Estimated by a model fitted to DFT

crystal, method, remark, work of separation [J/m²]
P63/mmc V2AlC(0001) on Fm-3m Ca(100), estimated r2SCAN+rVV10, -, 2.14
I-42d MgGeAs2(100) on I4/mmm Rb2HgO2(001), estimated r2SCAN+rVV10, -, 0.64
PtTe(0001)/HgF2(111) interface, estimated r2SCAN+rVV10, this method failed a lab check: work of separation, 0.79
ScB2(11-20)/SrZnO2(001) interface, estimated r2SCAN+rVV10, this method failed a lab check: work of separation, 2
MoC(10-10)/Ta(100) interface, estimated r2SCAN+rVV10, -, 5.5
Ti(0001)/In(110) interface, estimated r2SCAN+rVV10, -, 2.69
Zr5Al3C(10-10)/perovskite CaSnO3(100) interface, estimated r2SCAN+rVV10, this method failed a lab check: work of separation, 3.75
P-3m1 Ge2As2Te5(0001) on Fm-3m Cs2SnCl6(111), estimated r2SCAN+rVV10, -, 0.23
interface between TiAl(101) and Si-ended RuSi(111) (caesium chloride type), estimated r2SCAN+rVV10, "this method has passed no lab check, and failed one on pairs that react", 3.29
HoS(100)/HfB2(11-20) interface, estimated r2SCAN+rVV10, -, 2.12
CdP2(100)/GdGaO3(100) interface, estimated r2SCAN+rVV10, -, 0.93
ZnTe(110)/Ge3N4(10-10) interface, estimated r2SCAN+rVV10, -, 1.41
Mo2C(010)/Ru(10-11) interface, estimated r2SCAN+rVV10, -, 5.23
NbSe2(0001)/MoB2(10-14) interface, estimated r2SCAN+rVV10, -, 1.23
SrS(100)/MnTiO3(0001) interface, estimated r2SCAN+rVV10, -, 1.02
K2SO4(100)/Al4C3(0001) interface, estimated r2SCAN+rVV10, -, 0.43
Mg(0001) on VSi-ended V3Si(001) (A15 structure), estimated r2SCAN+rVV10, "this method has passed no lab check, and failed one on pairs that react", 2.2
Cu2ZnSnSe4(001)/ZnAl2Se4(100) interface, estimated r2SCAN+rVV10, -, 0.57
PdHg(111)/Ca2Sn(100) interface, estimated r2SCAN+rVV10, this method failed a lab check: work of separation, 2.15
SrSn(010)/CaPtF6(11-20) interface, estimated r2SCAN+rVV10, this method failed a lab check: work of separation, 3.11
Ni(001) on B-ended Mo2B(001) (CuAl2 structure), estimated r2SCAN+rVV10, "this method has passed no lab check, and failed one on pairs that react", 4.52
Rh2P(110)/MoO3(100) interface, estimated r2SCAN+rVV10, this method failed a lab check: work of separation, 0.98
MgAg(110)/Pd2Si(10-10) interface, estimated r2SCAN+rVV10, -, 2.52
Pt3Si(11-1)/KMgF3(100) interface, estimated r2SCAN+rVV10, this method failed a lab check: work of separation, 0.58
Fd-3m TiW(100) [bcc (100)] on Pm-3m TmIn3(100), estimated r2SCAN+rVV10, -, 3.47
Pm-3n W(100) on I23 Bi12SiO20(100), estimated r2SCAN+rVV10, this method failed a lab check: work of separation, 2.79
I4/mmm Bi2O2Te(101) on P63mc KSnAs(10-10), estimated r2SCAN+rVV10, -, 0.68
tetragonal HfO2(101)/Rb2PtCl6(111) interface, estimated r2SCAN+rVV10, -, 0.52
ScAl3(100)/TiNiSn(110) interface, estimated r2SCAN+rVV10, this method failed a lab check: work of separation, 2.89
Ag2BaSnS4(001)/InTaO4(010) interface, estimated r2SCAN+rVV10, -, 0.7
LuMg(100)/c-BN(110) interface, estimated r2SCAN+rVV10, this method failed a lab check: work of separation, 2.36
AuZn(110)/ScSi(010) interface, estimated r2SCAN+rVV10, -, 2.38